Machine-learning estimates for materials that may not exist

ML-r²SCAN predicts that the (010) orthorhombic GeO$_3$Zr surface (Pbam, No. 55) (from the bulk band edges) has an ionization energy of 5.70 eV.
ML-HSE06 predicts that monoclinic InPSn (C2/m, No. 12) has an estimated band gap of 0.00 eV.
ML-r²SCAN gives monoclinic FPaSi (C2/m, No. 12) a shear modulus of 54 GPa.
ML-r2SCAN+rVV10 gives tetragonal ordered Hg$_{0.5}$Zn$_{0.5}$I$_2$ (P4/mmm, No. 123) (temperature: 300) a mean lattice thermal conductivity with one isotope of each element at 300 K by the Boltzmann equation in r2SCAN of 0.38 W/(m K).
ML-r²SCAN predicts that amorphous B48Sr28Al24 oxide (remark: a learned potential made the glass) has a static dielectric constant of 7.6.
ML-r2SCAN+U gives monoclinic FeO$_6$RuSr (P2/m, No. 10) an estimated band gap of 0.35 eV.
ML-r²SCAN predicts that amorphous Ga51La35Mg14 oxide (remark: a learned potential made the glass) has a formation energy of -2.83 eV/atom.
ML-r²SCAN predicts that tetragonal BiInNi$_2$Zr$_2$ (I-42d, No. 122) (300 K) has an isotopically pure lattice thermal conductivity of 10.1 W/(m K).
ML-r²SCAN predicts that La6Gd2Ni3Ru5 (R-3m) has a formation energy of -0.23 eV per atom.
ML-r2SCAN with HSE06 band edges gives Be on Bi's site in SrBi2O4 (Pbcn) (in the growth that favours it most) (remark: further charges may be stable) a formation energy with Fermi level in mid gap of 1.66 eV.
ML-HSE06 predicts that triclinic O$_{33}$Te$_{16}$ (P1, No. 1) has an estimated band gap of 4.00 eV.
ML-r2SCAN+rVV10 predicts that Mg5OS4 (I-4) (temperature: 300) has a mean lattice thermal conductivity with one isotope of each element at 300 K by the Boltzmann equation in r2SCAN of 14.7 W/(m K).
ML-r2SCAN+rVV10 with HSE06 band edges predicts that a vanadium-for-Al substitution in cubic ordered AlSb$_{0.25}$As$_{0.75}$ (P-43m, No. 215) (at the chemical potential limit most favorable to the defect) (remark: further charges may be stable) has a formation energy with Fermi level in mid gap of 1.51 eV.
ML-r²SCAN gives a neutral Mo monovacancy in tetragonal Cu$_2$MoPd$_3$ (P4/mmm, No. 123) (Mo-rich growth conditions) a formation energy of 1.55 eV.
ML-r²SCAN gives monoclinic P$_3$S$_2$Sc$_6$Se (C2/m, No. 12) a shear modulus of 69 GPa.
ML-r²SCAN predicts that the (01-12) surface of AgMnSe2 (P3m1) has a surface energy of 0.30 J/m².
ML-r2SCAN with HSE06's shift gives amorphous 57.5Al$_2$O$_3$-22TiO$_2$-20.5HfO$_2$ (mol%) (remark: a learned potential made the glass; this method failed a lab check) an estimated Tauc gap of 4.38 eV.
ML-HSE06 predicts that orthorhombic Br$_5$Cs$_2$ORu (Cmcm, No. 63) has an electronic permittivity of 4.02.
ML-r2SCAN+rVV10 gives amorphous Zn61In22Si17 oxide (remark: a learned potential made the glass) a formation energy of -1.92 eV/atom.
ML-r²SCAN gives cubic NdW$_2$ (Fd-3m, No. 227) a shear modulus of 39.7 GPa.
an ML model of the study of adsorption in HSE06 (starting from r2SCAN's structures) predicts that the (001) tetragonal Ce$_4$MgN$_5$ surface (I4/mmm, No. 139) has an adsorption energy of CO by HSE06 of -1.27 eV.
ML-r2SCAN+rVV10 predicts that a-Al$_{21}$Ta$_7$Te$_{72}$ (remark: a learned potential made the glass) has a formation energy of -0.23 eV/atom.
ML-r2SCAN+rVV10 gives Bi$_2$GeO$_5$(100) on top of BaSnO$_3$(100) (remark: this method failed a lab check) a work of separation of 1.72 J/m².
ML-r2SCAN+rVV10 with HSE06 band edges gives a Re(0001) coating on LaAlO$_3$(10−10) (rhombohedral perovskite type) an electron barrier of 1.87 eV.
ML-RPBE gives the (121) tetragonal InRh$_4$ surface (I4/m, No. 87) an adsorption energy of H by RPBE of -0.48 eV.
ML-r2SCAN+rVV10 with HSE06 band edges predicts that Fm-3m CdF2(111) on I-42d CuInS2(101), fit 2 has a valence offset (film less substrate) of -3.97 eV.
ML-r2SCAN with HSE06 band edges predicts that a Cl-for-O substitution in norsethite barium magnesium carbonate (R-3c, No. 167) (remark: further charges may be stable) has a transition level above valence band (0/-1) of 3.65 eV.
ML-r²SCAN predicts that the (110) cubic Cd$_{21}$PdZr$_7$ surface (P-43n, No. 218) has a work function of 4.09 eV.
ML-r²SCAN gives triclinic F$_2$O$_3$Se$_2$Y$_2$ (P-1, No. 2) (300 K) an isotopically pure lattice thermal conductivity of 2.54 W/(m K).
ML-r2SCAN+rVV10 gives the (100) monoclinic AsGe$_5$Nb$_3$ surface (C2, No. 5) a work function of 4.41 eV.
ML-r²SCAN gives the (310) surface of Ca2Zn3Si (P4/mbm) a surface energy of 0.88 J/m².
ML-HSE06+SOC gives the junction between GaSb and Cd$_{0.6875}$Mg$_{0.3125}$Se$_{0.125}$Te$_{0.875}$ on a (001) InP$_{0.1875}$Sb$_{0.8125}$ substrate (remark: this method failed a lab check) a hole barrier from the first layer into the second of 1.08 eV.